Surrogate-model predictions for real and hypothetical materials (not calculations).

Formula; Method; Remark; Gravimetric density [g cm⁻³]
amorphous Si55La33Ti12 oxynitride with 31% N; ML-r²SCAN+rVV10; a learned potential made the glass; 4.33
non-crystalline Al2O3-HfO2-Y2O3 (42.5 mol% HfO2 and 9.4 mol% Y2O3, balance Al2O3); ML-r²SCAN+rVV10; a learned potential made the glass; 5.50